Crystal & Symmetry & Functional & Mean interband ε2 from 800 to 2500 nm \\
\hline
magnesium rhodium silicide MgRh$_2$Si & I4/mmm & ML-r²SCAN & 16.9 \\
iridium scandium silicide IrScSi & I4/mmm & ML-r²SCAN & 21.7 \\
SrGa$_4$ intermetallic & I4/mmm & ML-r²SCAN & 24.1 \\
Au$_3$CuAg$_2$ intermetallic & P$\bar{3}$m1 & ML-r²SCAN & 10.7 \\